Estimates, from a fitted model

# ML-estimated atomic volume [Å³ per atom]; ML-estimated modulus of elasticity [GPa]; ML-estimated Debye characteristic temperature [kelvin]; ML-estimated enthalpy of formation [eV per atom]; ML-estimated incompressibility [GPa]
YC | 16.96 150 460 -0.56 113
FeH20S2F2O14 | 9.25 30 370 -1.1 24.7
KDy(WO4)2 | 13.19 100 320 -2.7 111
Sr2NdLaO6 | 16.28 120 360 -3.3 106
Nb2NiH4C4N2O6 | 12.28 62 370 -1.1 43.6
Eu2S4O15 | 13.27 61 330 -2.1 46.1
K0.13Rb0.87F | 22.3 34 230 -2.9 28.4
Sr4AlH17S4O20F12 | 10.73 41 340 -2.0 34.2
La0.85Pr0.15In3 | 26.5 71 190 -0.55 55
Ti6Fe2O (C2/m) | 14.06 180 450 -0.79 158
K3Lu0.92Eu0.08Si2O7 | 15.54 90 400 -3.0 75
NaLaS2O6 (P21/c) | 13.92 63 360 -2.3 54
Ta4Cd3Te16 | 29.5 42 150 -0.36 32.9
La3V2O6 | 13.76 170 400 -3.2 130
AgSn2 (Pnma) | 23.8 47 170 -0.02 61
K2CoBr4 (Pna21) | 32.7 17 150 -1.5 14.1
BaNaCo9Hg12 | 18.74 80 200 0.02 85
LiCrH4C2ClO6 (Pca21) | 11.19 41 380 -1.4 26.1
SrVZnAs2O9 | 13.25 90 390 -2.1 72
Cu3SiH6C2NO4 | 10.69 41 340 -0.8 31.3
CTb3Tl | 23.4 150 290 -0.60 87
TiFeGa | 14.17 190 430 -0.42 138
Rb7Fe7V8O34 | 15.72 65 350 -2.2 50.0
La3Bi5O12 | 16.87 90 270 -2.2 64
Rb2MoS3.8Se0.2 | 30.3 18 170 -1.1 15.4
Si4Ag3GeP6 | 18.65 110 360 -0.20 81
La2MoS3O12 | 13.72 68 330 -2.3 53
Y3AuO6 (P-1) | 13.52 180 410 -3.0 152
BaRb2Ge3O8 (P21) | 17.46 64 310 -2.3 47.6
Cs2MnO12 | 17.48 17 170 -0.68 16.8
Sr2TlP2O7 | 14.81 77 330 -2.8 61
Rb2TeO4 (Immm) | 19.07 43 240 -1.6 37.0